# Neural-network predictions for materials that may not exist (not calculations)

When the β-Al₀.₇₅Ga₁.₂₅O₃/β-Al₁.₂₅In₀.₂₅Ga₀.₅O₃ interface grown on β-Al₀.₇₅In₀.₂₅GaO₃(010) is calculated with an ML model of a dielectric-dependent hybrid + SOC (remark: this method failed a lab check), the VBM of β-Al₀.₇₅Ga₁.₂₅O₃ relative to β-Al₁.₂₅In₀.₂₅Ga₀.₅O₃ is 0.17 eV.